{"compound": "(100) TaLaN3 surface", "space_group": "Cm", "method": "ML-r2SCAN meta-GGA", "surface energy γ [J/m^2]": 1.32}
{"compound": "La(111) on ZnO(11−20) (wurtzite structure)", "method": "ML-r2SCAN+rVV10", "remark": "this method failed a lab check", "work of separation [J/m^2]": 2.41}
{"compound": "Zr3Ir on Si(001)", "method": "ML-r2SCAN meta-GGA", "interface energy [J/m^2]": -0.41}
{"compound": "(11-1) LiSbO2 surface", "space_group": "P2_1/c", "method": "ML-r2SCAN meta-GGA", "surface energy γ [J/m^2]": 0.27}
{"compound": "TiSr2TeO6", "space_group": "I4/m", "system": "neutral Sr vacancy (VSr), strontium chemical potential at its upper limit", "method": "ML-r2SCAN meta-GGA", "formation enthalpy [eV]": 5.73}
{"compound": "Tc in Pt at 450 K", "method": "ML-r2SCAN meta-GGA", "grain boundary segregation free energy [eV]": 0.00}
{"compound": "ZrCeN2", "space_group": "R-3m", "system": "neutral N vacancy (VN), nitrogen chemical potential at its upper limit", "method": "ML-r2SCAN meta-GGA", "formation enthalpy [eV]": 4.16}
{"compound": "BeBiKH6", "space_group": "P2_1/m", "method": "ML-G0W0 with spin-orbit coupling", "estimated Eg [eV]": 4.66}
{"compound": "InCuCa2", "space_group": "Pnma", "method": "ML-r2SCAN meta-GGA", "remark": "without LO-TO splitting", "ω_max(Γ) [cm⁻¹]": 208}
{"compound": "Ca5Ge2Te", "space_group": "Cmcm", "method": "ML-r2SCAN meta-GGA", "estimated Eg [eV]": 0.00}
{"compound": "CaTiO3/LaScO3 heterojunction grown on YInO3(001)", "method": "an ML model of a dielectric-dependent hybrid + spin-orbit coupling", "remark": "this method failed a lab check", "valence band discontinuity ΔEv (positive if higher in CaTiO3) [eV]": 0.21}
{"compound": "crystalline FeN/a-ZrO2 interface", "method": "ML-r2SCAN meta-GGA", "remark": "a learned potential made the glass", "unrelaxed Wad [J/m^2]": 1.96}
{"compound": "amorphous In71Hf21Sb8 oxide", "method": "ML-r2SCAN meta-GGA", "remark": "a learned potential made the glass", "low-frequency dielectric constant": 16.9}
{"compound": "Sr4Li2Cu2Bi5Sb2", "space_group": "C2", "method": "ML-r2SCAN meta-GGA", "enthalpy of formation [eV/atom]": -0.70}
{"compound": "monolayer HfSe2 on ZrSiS", "method": "ML-r2SCAN+rVV10", "work per unit area to rigidly separate the interface [J/m^2]": 0.27}
{"compound": "LaN(100) (Fm-3m)/La2Si2O7(001) (P2_1/c) interface", "method": "ML-r2SCAN+rVV10 with HSE06 band edges", "valence band discontinuity ΔEv (positive if higher in LaN) [eV]": 3.41}
{"compound": "Bi4PtPd", "space_group": "P4/mmm", "method": "ML-r2SCAN+rVV10", "enthalpy of formation [eV/atom]": -0.21}
{"compound": "SnGaF4", "space_group": "C2/m", "method": "ML-r2SCAN meta-GGA", "effective mass of holes [m0]": 2.12}
{"compound": "MnCoIr2", "space_group": "I-4m2", "method": "ML-r2SCAN meta-GGA", "estimated Eg [eV]": 0.00}
{"compound": "BaPd(010) (Cmcm)/SnO(001) (P4/nmm) contact", "method": "ML-r2SCAN+rVV10 with HSE06 band edges", "remark": "this method failed a lab check", "n-type Schottky barrier height [eV]": -0.34}
{"compound": "ZnFe2Ca8", "space_group": "Cm", "method": "ML-r2SCAN meta-GGA", "intraband plasma frequency [eV]": 1.69}
{"compound": "PdPt5Bi", "space_group": "P4/mmm", "method": "ML-r2SCAN meta-GGA", "K0 [GPa]": 193}
{"compound": "InMg2LiSe4", "space_group": "I-4", "method": "ML-r2SCAN+rVV10", "G-modulus [GPa]": 16.0}
{"compound": "Ir3Ni/a-HfSiO4 interface, with 4.5 O/nm² at the interface", "method": "ML-r2SCAN meta-GGA", "remark": "a learned potential made the glass", "unrelaxed Wad [J/m^2]": 1.08}
{"compound": "C12H14Br2", "space_group": "P21/c", "method": "ML-r2SCAN+rVV10", "effective mass of holes [m0]": 4.7}
{"compound": "ZrGa2Mg", "space_group": "P4/mmm", "method": "ML-r2SCAN meta-GGA", "intraband plasma frequency [eV]": 5.67}
{"compound": "AlAu2Ag6", "space_group": "C2/m", "method": "ML-r2SCAN meta-GGA", "K0 [GPa]": 116}
{"compound": "(0001) Nb3YS6 surface", "space_group": "P6_322", "method": "ML-r2SCAN meta-GGA", "ionization potential (IP) [eV]": 2.12}
{"compound": "Ti7GeO16", "space_group": "Cm", "method": "ML-r2SCAN meta-GGA", "remark": "without LO-TO splitting", "ω_max(Γ) [cm⁻¹]": 852}
{"compound": "Sc2C2Se", "space_group": "Pmma", "method": "ML-r2SCAN meta-GGA", "estimated Eg [eV]": 0.00}
{"compound": "B4H4O8", "space_group": "P21/c", "method": "ML-r2SCAN meta-GGA", "ε∞ (r2SCAN)": 2.34}
{"compound": "amorphous 93.6TeO2–6.4Na2O (mol%)", "method": "ML-r2SCAN+rVV10", "remark": "a learned potential made the glass", "formation energy relative to the pure elements [eV/atom]": -1.15}